Values estimated by a neural network (not calculations):

formula  symmetry  case  theory  remark  result
Sn (100)/single-layer h-BN junction  -  -  ML-r²SCAN+rVV10 with HSE06 band edges  this method failed a lab check  electron injection barrier 2.83 eV
monoclinic ScIn2GaS6  #15  -  ML-r²SCAN+rVV10  -  effective hole mass 1.26 m_e
monoclinic K3ScP2O8  #14  -  ML-r²SCAN+rVV10  -  effective hole mass 10.4 m_e
Ca3Ge2P4  P21/c  O on P's site  ML-r²SCAN with HSE06 band edges  further charges may be stable  trap level E_t − E_v (−/0) 1.04 eV
Si1−xGex (x = 0.40625)/Al0.1875Ga0.8125As0.75P0.25 interface on a (110) Ge substrate  -  -  ML-HSE06 + SOC  this method failed a lab check  barrier height for electrons going from Si0.59375Ge0.40625 to Al0.1875Ga0.8125As0.75P0.25 0.38 eV
Sc in Ti at 550 K  -  -  ML-DFT-r2SCAN  -  ΔG_seg at grain boundaries -0.12 eV
amorphous Ge57Se43  -  -  ML-DFT-r2SCAN  a learned potential made the glass  dielectric constant κ (static) 21.5
Ti4AuAl11  I4/mmm  (111) surface  ML-DFT-r2SCAN  -  specific surface energy 1.52 J/m2
amorphous In43Zn35Mg12Ti10 oxide  -  -  ML-DFT-r2SCAN  a learned potential made the glass  dielectric constant κ (static) 15.7
amorphous Si0.42Al0.3Ta0.28O1.99  -  -  ML-DFT-r2SCAN  a learned potential made the glass  energy of formation -2.96 eV per atom
monoclinic MgCd2Se2S  #9  -  ML-DFT-r2SCAN  -  effective hole mass 1.04 m_e
amorphous Al0.94In0.06O1.5  -  -  ML-r²SCAN+rVV10  a learned potential made the glass  gravimetric density 3.47 g/cm³
AuAl2 (111)/single-layer WSi2N4 junction  -  -  ML-r²SCAN+rVV10  -  work per unit area to rigidly separate the interface 0.30 J/m2
hexagonal Pr7V4Ga16BP4  #191  -  ML-DFT-r2SCAN  -  shear modulus 69 GPa
Zr2Cu3  P4/m  (120) surface  ML-DFT-r2SCAN  -  specific surface energy 1.86 J/m2
trigonal Ta6PtRh  #149  -  ML-DFT-r2SCAN  -  unscreened plasma frequency 3.27 eV